Predictions of a model fitted to DFT for real and hypothetical materials (not simulated directly):

1L-h-BN on a Td-WTe$_{2}$ electrode / ML-r2SCAN+rVV10 with HSE06 band edges (remark: this method failed a lab check) / electron barrier: 3.5 eV
C$_{2}$H$_{2}$Cs$_{2}$N$_{10}$(100) slab [P2$_{1}$2$_{1}$2$_{1}$], from the bulk band edges / ML-r²SCAN / ionization potential: 5.7 eV
Al$_{3}$MgLiP$_{4}$ [Pmn2$_{1}$], V$_{P}$ center / ML-r2SCAN with HSE06 band edges (remark: further charges may be stable) / transition level above valence band (0/-1): 2.0 eV
La5RuPt2 [C2/m], (310) surface / ML-r²SCAN / surface energy: 0.7 J/m2
Th$_{2}$CsTe$_{3}$(11-24) slab [P6$_{3}$/mmc] / ML-r2SCAN+rVV10 / surface energy: 0.5 J/m2
CdBe3S4 [Pmn21] / ML-r2SCAN, without spin-orbit coupling, over all directions / electron effective mass: 0.5 m_e
CoSb$_{3}$(100) slab [I-42d] / ML-r2SCAN+rVV10 / surface energy: 0.9 J/m2
Bi [R-3m], dilute In dopant / ML-r2SCAN+rVV10 / heat of solution from its element: 0.3 eV
InThRaP$_{3}$(010) slab [Cmcm] / ML-RPBE / adsorption energy of S by RPBE: -0.7 eV
TlSrAsS4 [P21/m] / ML-r2SCAN+rVV10 / formation energy: -0.9 eV/atom
C16H34N6O4S2 [P-1], at 300 K / ML-r²SCAN / isotopically pure lattice thermal conductivity: 1.5 W/(m K)
Na$_{2}$CuN$_{4}$O$_{12}$ [P2$_{1}$/c], V$_{Na}$ migration, ion charge: 1, path: the easiest / ML-r2SCAN on a learned potential's paths / migration barrier: 0.5 eV